Surrogate-model predictions

compound; space group; case; theory; result
cubic GaSb; -; nearest-neighbour configuration of an interstitial Cu atom and a single Cl interstitial; ML-predicted HSE06; binding energy of the +2 complex 0 eV
α-Al2O3; -; interstitial C next to interstitial Cu; ML-HSE06; pair binding energy at total charge +3 -0.2 eV
wurtzite ZnO; -; P_Zn-Si_Zn complex; estimated HSE06; binding energy (positive if they attract) (Fermi level at the valence band's top) -2.15 eV
bixbyite Sc2O3; -; K at an interstitial site adjacent to substitutional C on the O site; surrogate HSE06; defect-pair binding energy for C_O(+4) + K_i(+1) → C_O–K_i(+5) -0.55 eV
argutite (GeO2); -; nearest-neighbour configuration of La substituting for Ge and one Zn atom in place of a host Ge atom; estimated HSE06; binding energy, neutral complex from neutral partners 1.31 eV
C; Fd-3m; Be at an interstitial site immediately neighbouring a single P atom replacing C; ML-HSE06; complex binding energy, P_C(0) + Be_i(0) + e⁻ → P_C–Be_i(-1) 1.04 eV
zinc-blende ZnSe; -; Al on Zn's site next to interstitial N; ML-estimated HSE06; complex binding energy with E_F at mid-gap 0.97 eV
c-In2O3; -; I substituting for O as a nearest neighbour of interstitial Mn; estimated HSE06; pair binding energy (I_O(+1) + Mn_i(+2) → I_O–Mn_i(+3)) -0.79 eV
HfZrO4; Pc; nearest-neighbour pair of Al on the Zr sublattice and a single Hf vacancy, an ordered alloy; ML-estimated HSE06; binding energy of the pair in charge state -3 0.49 eV
β-Ga2O3; -; single Te atom replacing O and the Si-on-Ga substitution side by side; estimated HSE06; pair binding energy (Si_Ga(+1) + Te_O(+4) + 2 h⁺ → Si_Ga–Te_O(+7)) -1.31 eV
low quartz (SiO2); -; complex of lithium in place of one silicon atom and yttrium in place of one silicon atom; estimated HSE06; complex binding energy for total charge 0 3.28 eV
silicon; -; Al-on-Si substitution with the Mn_i defect as its nearest neighbour; ML-estimated HSE06; binding energy (positive if they attract) (between neutral defects) 1.69 eV
hexagonal La2O3; P-3m1; hafnium at a lanthanum site paired with scandium in place of one lanthanum atom; ML-HSE06; binding energy (positive if they attract) (Hf_La(+1) + Sc_La(0) → Hf_La–Sc_La(+1)) 0.28 eV
SiGe, ordered as zinc blende (the real alloy is random); -; single F interstitial and one As atom in place of a host Ge atom side by side; ML-predicted HSE06; energy released by the reaction As_Ge(+1) + F_i(+1) → As_Ge–F_i(+2) -0.24 eV
Ge-I; -; F replacing a Ge atom paired with a Ga_Ge substitution; estimated HSE06; charge-neutral pair binding energy 1.53 eV
monoclinic HfO2; P21/c; substitutional lithium on the hafnium sublattice paired with a lithium atom at an interstitial site; surrogate HSE06; binding energy (Fermi level at the conduction band's bottom) 1.33 eV